Sr4Ca2V3O12 (P3, No. 143)
functional: ML-r2SCAN+U
log-log slope of magnetic moment versus volume: 0.30

AlNiB3 (Cmcm, No. 63)
functional: ML-r2SCAN
log-log slope of magnetic moment versus volume: 2.91

Sr6GdGa6NiPt2 (Pmma, No. 51)
functional: ML-r2SCAN
log-log slope of magnetic moment versus volume: 0.00

Ac2Ru2O7 (I41/a)
functional: ML-r2SCAN+U
log-log slope of magnetic moment versus volume: 0.36

Gd7Cu16TiO32 (P1, No. 1)
functional: ML-r2SCAN+U
log-log slope of magnetic moment versus volume: 0.06

Al4CrGa3 (P4/mmm)
functional: ML-r2SCAN
log-log slope of magnetic moment versus volume: 2.03

Sc2NiIr4Si3 (P3m1, No. 156)
functional: ML-r2SCAN
log-log slope of magnetic moment versus volume: 3.31

Gd2Be2TiO7 (P2, No. 3)
functional: ML-r2SCAN
log-log slope of magnetic moment versus volume: 0.01

CeMn3Tl3I8Cl6 (C2, No. 5)
functional: ML-r2SCAN+U+rVV10
log-log slope of magnetic moment versus volume: 0.05

La8Ce (I4/mmm, No. 139)
functional: ML-r2SCAN
log-log slope of magnetic moment versus volume: 2.87

Ca3CoBiO6 (C2/c, No. 15)
functional: ML-r2SCAN+U
log-log slope of magnetic moment versus volume: 0.09

Hf8Ti4Al3Zn5Cu10 (Pc, No. 7)
functional: ML-r2SCAN
log-log slope of magnetic moment versus volume: 1.88

YCoNiGe2 (I-4m2, No. 119)
functional: ML-r2SCAN
log-log slope of magnetic moment versus volume: 0.94

VNi9Ag6Bi4O26 (Pbam, No. 55)
functional: ML-r2SCAN+U
log-log slope of magnetic moment versus volume: 0.40

Sr2FeSeO6 (P21/c, No. 14)
functional: ML-r2SCAN
log-log slope of magnetic moment versus volume: 0.07

WRe3 (Fm-3m, No. 225)
functional: ML-r2SCAN
log-log slope of magnetic moment versus volume: 5.59

Mg5TiCrSb4As (P3m1)
functional: ML-r2SCAN
log-log slope of magnetic moment versus volume: 0.57

Zr2Mn2In3SiRu6 (P42/mnm, No. 136)
functional: ML-r2SCAN
log-log slope of magnetic moment versus volume: 0.93

CuC6O4N8H4 (P-1, No. 2)
functional: ML-r2SCAN+U
log-log slope of magnetic moment versus volume: 0.03

YFeIrSi2 (I-4m2)
functional: ML-r2SCAN
log-log slope of magnetic moment versus volume: 5.95

Cu(IO3)(ONa) (Pnma, No. 62)
functional: ML-r2SCAN+rVV10
log-log slope of magnetic moment versus volume: 0.05

V2Zn (I4/mmm)
functional: ML-r2SCAN
log-log slope of magnetic moment versus volume: 5.91

Ta2Ni9Au (P4/mmm, No. 123)
functional: ML-r2SCAN
log-log slope of magnetic moment versus volume: 3.26

VIr2CuAs4 (P-3m1)
functional: ML-r2SCAN
log-log slope of magnetic moment versus volume: 2.55